# Estimates from a network trained on simulations (not simulated directly)

Task: estimate the ML-r2SCAN+rVV10 with HSE06 band edges result for Pt(001) on Y₂Si₂O₇(110) (thortveitite structure).
Answer: Schottky barrier height for electrons 3.18 eV

Task: estimate the ML-r²SCAN result for tetragonal InLi₂S₄Tl (space group I4̄).
Answer: predicted bandgap energy 2.02 eV

Task: estimate the ML-r2SCAN+rVV10 with HSE06 band edges result for Pt(001) on Ca-terminated CaZrO₃(010) (orthorhombic perovskite structure).
Answer: Schottky barrier height for electrons 2.54 eV

Task: estimate the ML-r²SCAN result for orthorhombic Co₁₂Cs₅Ge₁₉Nb₆ (space group Fmmm).
Answer: formation energy -0.21 eV per atom

Q: What does ML-r2SCAN+rVV10 with HSE06 band edges give for Pm-3m RuAl(110) on R3m BaTiO3(11-20) (remark: this method failed a lab check)?
A: The Schottky barrier height for electrons is 0.27 eV.

Task: estimate the ML-HSE06 result for Mg2Nb2O7 (space group Ima2).
Answer: predicted bandgap energy 4.27 eV

Q: What does ML-r2SCAN+rVV10 give for 59.9ZrO₂-27.1HfO₂-13Nb₂O₅ glass (mol%) (remark: a learned potential made the glass)?
A: The formation energy per atom is -3.47 eV per atom.

Q: What does ML-r²SCAN give for the Hf₃Si₂/Ge(110) interface?
A: The interfacial energy γ is 0.82 J/m2.